1. melt-quenched amorphous Ge59Si11Te13S17: ML-r2SCAN (remark: a learned potential made the glass) static dielectric constant ε_0 20.1
2. amorphous Si56Zr44 oxynitride with 48% N: ML-r2SCAN (remark: a learned potential made the glass) static dielectric constant ε_0 14.7
3. melt-quenched amorphous 74HfO2·10ZrO2·9SiO2·7TeO2: ML-r2SCAN (remark: a learned potential made the glass) static dielectric constant ε_0 17.6
4. melt-quenched amorphous 52In2O3·42Ga2O3·6La2O3: ML-r2SCAN (remark: a learned potential made the glass) static dielectric constant ε_0 14.9